README: all listed values are machine-learned estimates of what the stated method would give and should not be cited as calculations or measurements. Some random noise has been added.

For the pairing energy (isolated neutral defects minus neutral pair, positive if bound) for the first-neighbour pair formed by a vacancy and the Cr_Ge substitutional defect in germanium, the ML-predicted HSE06 value is 1.7 eV.
For germanium containing one Li atom in an interstitial position attached to the vacancy-centred AsV cluster, the interstitial binding energy (relative to the existing neutral cluster and a distant neutral interstitial, positive if bound) expected from ML-predicted HSE06 is 1.8 eV.
The short answer is that the ML-predicted HSE06 defect-pair binding energy for the first-neighbour pair formed by one Au atom in place of a host Ge atom and Y on the Ge sublattice in Ge (Fd-3m) (remark: all defects neutral) is 1.4 eV.
The stepwise interstitial binding energy that ML-predicted HSE06 assigns to an extra Hf atom between lattice sites bound to a vacant site bordered by four Bi in substitutional positions in Si (remark: all defects neutral) is 0.5 eV.
